{"compound": "CeGd7Nb16O48 (cerium gadolinium niobium oxide)", "space_group": "P-1, triclinic", "system": "(100) surface, from the bulk band edges", "method": "ML-hybrid DFT (HSE06)", "valence band maximum below the vacuum level [eV]": 3.81}
{"compound": "VO2Cl", "space_group": "P4/n, tetragonal", "system": "(001) surface", "method": "ML-DFT (r2SCAN)", "E_surf [J/m2]": 0.05}
{"compound": "Cu3RuF8 (copper ruthenium fluoride)", "space_group": "C2, monoclinic", "method": "ML-hybrid DFT (HSE06)", "predicted E_g [eV]": 0.11}
{"compound": "K2RhCl5 (potassium rhodium chloride)", "space_group": "Pnma, orthorhombic", "method": "ML-HSEsol", "predicted E_g [eV]": 3.14}